Rough figures, taken from calculations and perturbed at random.

What does approximate r2SCAN meta-GGA give for the segregation energy at the deepest site of a solid solution of nickel in silver at a temperature of 800 K? -0.30 eV.
Using approximate r2SCAN meta-GGA, we find that the segregation energy at the deepest site for Zr in Ru at 850 K is -0.82 eV.
The predicted segregation energy at the deepest site for a solid solution of ruthenium in copper at a temperature of 600 K, using approximate r2SCAN meta-GGA, is about -0.23 eV.
The approximate r2SCAN meta-GGA segregation energy at the deepest site for Ag in Ir at 850 K is -1.1 eV.
The short answer is that the approximate r2SCAN meta-GGA segregation energy at the deepest site for a solid solution of niobium in ruthenium at a temperature of 600 K is -0.55 eV.
The segregation energy at the deepest site for Tl in Au at 450 K, according to approximate r2SCAN meta-GGA, is about -0.58 eV.
In approximate r2SCAN meta-GGA, the segregation energy at the deepest site associated with a solid solution of selenium in titanium at a temperature of 900 K is -0.70 eV.
Question: For Li in Au at 500 K, what is the segregation energy at the deepest site in approximate r2SCAN meta-GGA? Answer: about -0.02 eV.
